About these data: all values are estimated by a machine-learned model of the named method and are neither calculated nor measured. Some random noise has been added.

Evaluating the pair binding strength (energy by which the neutral pair lies below its separate neutral constituents) for Cu on the Al sublattice and Cl on the O sublattice in adjacent positions in the rhombohedral LaAlO3 lattice with estimated HSE06 gives 4.7 eV.
The pair binding energy (neutral charge states, negative if unbound) that estimated HSE06 assigns to interstitial Pt paired with an interstitial Zn atom at nearest-neighbour distance in 4H-SiC is 2.43 eV.
In estimated HSE06, the pair dissociation energy (energy needed to split the neutral pair into isolated neutral defects) associated with the Sb-on-Se substitution in the first coordination shell of Nb at an interstitial site in ZnSe (F-43m) is 3.0 eV.
The estimated HSE06 functional places the pair stabilization energy (energy saved by combining two neutral defects into a neutral complex) for BN (P63/mmc) with the Ti_B substitutional defect sitting right next to a single Fe interstitial at about 2.3 eV.
Estimated HSE06 puts the defect binding energy (pair and separate parts all uncharged, positive means bound) for a single Hf interstitial and the F_i defect side by side in ZrSiO4 at 6.4 eV.
We report the estimated HSE06 binding energy (drop in energy from two distant neutral defects to one neutral pair) for β-Si3N4 containing an extra Hf atom between lattice sites and the vanadium interstitial as nearest neighbours as about 1.3 eV.
The table lists the estimated HSE06 pair stabilization energy (energy saved by combining two neutral defects into a neutral complex) for N substituting for O paired with the B-on-Ti substitution at nearest-neighbour distance in rutile TiO2 as -0.03 eV.
For the nearest-neighbour configuration of O at an interstitial site and one Sr atom in place of a host Cd atom in CdTe (remark: all defects neutral), we find the estimated HSE06 pairwise binding energy to be about 0.9 eV.
For zinc-blende ZnTe with a single Pd atom replacing Zn sitting right next to substitutional N on the Te site, the neutral complex binding energy at the estimated HSE06 level of theory is 1.0 eV.
For a single Si atom replacing O as a nearest neighbour of As on the Zr sublattice in ZrO2 (P21/c), estimated HSE06 gives the complex binding energy (sum of the two neutral formation energies minus that of the neutral pair) as 4.98 eV.
This section concerns quartz-type GeO2 containing a single Al atom replacing Ge and a single Se atom replacing O as nearest neighbours, whose pair binding strength (energy by which the neutral pair lies below its separate neutral constituents) in estimated HSE06 is 0.6 eV.
According to estimated HSE06, the neutral-pair binding energy (positive when the pair is more stable than its separate neutral parts) for the 1NN complex of the Ag interstitial with vanadium on the C sublattice in C equals 5.6 eV.
Estimated HSE06 pair stabilization energy (energy saved by combining two neutral defects into a neutral complex) for a defect pair in zinc-blende ZnS with Mg substituting for Zn next to the Al interstitial: 1.09 eV.
For a system consisting of a pair of adjacent defects in SnO comprising an interstitial Mn atom and Cl at a site normally held by O, the estimated HSE06 binding energy (energy released when two neutral defects form a neutral pair) is about 0.0 eV.
